# A fitted model's guesses for known or invented materials (not simulated directly)

ML-r2SCAN predicts that the HfO2/largely disordered Ti3Sc interface, with 4.5 interfacial O atoms per nm² (remark: a learned potential made the glass; this method failed a lab check) has an effective work function of 3.50 eV.

ML-r²SCAN+rVV10 with HSE06 band edges gives a film of YOF (0001) on KNO3 (11-20) a valence band step from KNO3 to YOF of 0.75 eV.

ML-r²SCAN+rVV10 with HSE06 band edges predicts that Pa-3 PtAs2(100) on F-43m GaN(100) has a valence band step from GaN to PtAs2 of 1.82 eV.

ML-r2SCAN predicts that Y3PdGa3Ge2 in P-62m has an unscreened plasma frequency of 3.39 eV.

ML-r²SCAN with HSE06 band edges predicts that N on O's site in Ba4Ta2O9 in P63/m (in the growth that favours it most) (remark: further charges may be stable) has a formation energy for E_F in the middle of the band gap of 1.40 eV.

ML-HSE06 on a learned potential's paths gives Ca vacancy (V_{Ca}) diffusion in Ca3SnS4 in Pmm2, no. 25 (ion charge: 2, path: the easiest) an E_m of 1.25 eV.

ML-r²SCAN+rVV10 with HSE06 band edges gives a Cs-on-Cu antisite in CsCuS in Pnma, no. 62 (in the growth that favours it most) (remark: further charges may be stable) a formation energy for E_F in the middle of the band gap of 1.27 eV.

ML-r²SCAN+rVV10 gives Rb2Nb3Cl9 in C2/m, no. 12 an effective mass of a hole (m*_h) of 6.2 m_e.

ML-r²SCAN+rVV10 with HSE06 band edges gives a Pt (111) contact to YNbO4 (22-1) (remark: this method failed a lab check) a Φ_Bn of 2.15 eV.

ML-HSE06 with spin–orbit coupling predicts that the AlGaAs (Al content 81.25%)/In0.0625Al0.5Ga0.4375As0.8125P0.1875 heterojunction (substrate: InAs(001)) (remark: this method failed a lab check) has a valence band step from In0.0625Al0.5Ga0.4375As0.8125P0.1875 to Al0.8125Ga0.1875As of -0.12 eV.

ML-r2SCAN predicts that Ti3Al3W2S4O4 in P21/c, no. 14 has an E_f of -1.85 eV atom⁻¹.

ML-r2SCAN predicts that a (0001)-oriented Sc3Zr2N4 surface in P-3m1, no. 164 has a vacuum work function of 4.36 eV.

ML-HSEsol predicts that Cu2Cd3Ga2S2Cl6 in P-1, no. 2 (remark: without LO-TO splitting) has a highest-frequency Γ mode without LO–TO splitting of 407 cm-1.

ML-DD-r²SCANH with spin-orbit coupling gives Sr2NiSO6 in P21 a predicted band gap of 5.84 eV.

ML-r2SCAN gives the (111) surface of GaHfF7 in Pmna a surface energy per unit area of 0.71 J/m2.

ML-r²SCAN+rVV10 gives a Pd (001) coating on NaCl (001) (remark: this method failed a lab check) an ideal work of separation (W_sep) of 0.63 J/m2.

ML-PBEsol predicts that a (30-31)-oriented BaTe5 surface in P6/mmm, no. 191 has a vacuum work function of 4.39 eV.

ML-r²SCAN+rVV10 with HSE06 band edges predicts that a RuAl (100) contact to Ge2As2Te5 (0001) (remark: this method failed a lab check) has a Φ_Bn of 0.09 eV.

ML-r2SCAN predicts that Tl2BaMn2O8 in R-3m, no. 166 has an elastic shear modulus of 23.3 GPa.

ML-r2SCAN predicts that KMo3N4 in P3m1 has a bulk modulus K of 209 GPa.

ML-r2SCAN gives hafnium titanate (HfTiO4) in Pbcn, no. 60 (temperature: 300) a r2SCAN-BTE orientationally averaged lattice thermal conductivity at room temperature in the isotopically pure limit of 4.7 W m-1 K-1.

ML-HSE06 with spin–orbit coupling predicts that Al0.5Ga0.5As/Cd0.1875Mg0.8125Se on In0.75Al0.25As(001) (remark: this method failed a lab check) has a conduction band step from Al0.5Ga0.5As to Cd0.1875Mg0.8125Se of 0.06 eV.

ML-r2SCAN gives LaYb2N3 in P4mm, no. 99 a predicted band gap of 0.00 eV.

ML-r2SCAN predicts that Ca3Zn8In9 in P4/mmm, no. 123 has an elastic shear modulus of 25.1 GPa.